Estimates for ideal, clean interfaces

AgMg(110) on Ti-ended Ti5Si3(0001) (Mn5Si3 structure) by ML-r2SCAN+rVV10 (remark: this method has passed no lab check, and failed one on pairs that react) -> reversible work per unit area to separate the interface into two free surfaces 2.3 J m-2